Q: What does ML-r²SCAN give for paired Cl-on-Li and Li-on-Cl antisites in cubic antiperovskite lithium oxychloride (charge: 0)?
A: The energy cost of swapping two nearby atoms is 5.53 eV.

Q: What does ML-r²SCAN give for paired K-on-Nb and Nb-on-K antisites in KLaNb4O12 (Pmc21, no. 26) (charge: 0)?
A: The energy cost of swapping two nearby atoms is 4.05 eV.